Output of a DFT surrogate for real and hypothetical materials.

When Cr4BiGeN2 in #91 is calculated with ML-r2SCAN, the cohesive energy E_c is 4.0 eV atom⁻¹.
When CdSiN2 in #122 is calculated with ML-r²SCAN shifted to the HSE06 gap, the direct absorption onset at α = 1 μm⁻¹ is 3.8 eV.